Surrogate-model predictions:

Calculations on tetragonal CaVZn$_2$ (P4/mmm) with ML-DFT (r2SCAN) yield an imaginary part of the interband dielectric function at 0.5 eV of 34.2.
Calculations on cubic CaInNi$_4$ (F-43m) with ML-DFT (r2SCAN) yield an imaginary part of the interband dielectric function at 0.5 eV of 75.
With ML-DFT (r2SCAN), we obtain for orthorhombic La$_2$Cu$_3$Ga$_5$ (Ibam) an imaginary part of the interband dielectric function at 0.5 eV of 69.
With ML-DFT (r2SCAN), we obtain for cubic Pr$_6$Mg$_{23}$Se (Fm-3m) an imaginary part of the interband dielectric function at 0.5 eV of 97.
Calculations on cubic CrPdZnNb (F-43m) with ML-DFT (r2SCAN) yield an imaginary part of the interband dielectric function at 0.5 eV of 39.4.
With ML-DFT (r2SCAN), we obtain for triclinic As$_4$Ta$_2$Mo (P-1) an imaginary part of the interband dielectric function at 0.5 eV of 38.7.
With ML-DFT (r2SCAN), we obtain for tetragonal Sc$_{15}$Zn$_3$Ga$_9$Fe$_2$ (I4$_1$/amd) an imaginary part of the interband dielectric function at 0.5 eV of 47.
Calculations on tetragonal CaPtGa$_{11}$ (P-4) with ML-DFT (r2SCAN) yield an imaginary part of the interband dielectric function at 0.5 eV of 121.
Calculations on La2Pt3ZnSi4 (P-4m2) with ML-DFT (r2SCAN) yield an imaginary part of the interband dielectric function at 0.5 eV of 46.
Calculations on tetragonal Mg$_{15}$O$_{14}$ (P4/mmm) with ML-DFT (r2SCAN) yield an imaginary part of the interband dielectric function at 0.5 eV of 1.24.
Calculations on monoclinic La$_4$SiOTe$_2$ (P2/m) with ML-r²SCAN+rVV10 yield an imaginary part of the interband dielectric function at 0.5 eV of 16.8.
Calculations on monoclinic LaPd$_2$In$_2$ (P2$_1$/m) with ML-DFT (r2SCAN) yield an imaginary part of the interband dielectric function at 0.5 eV of 79.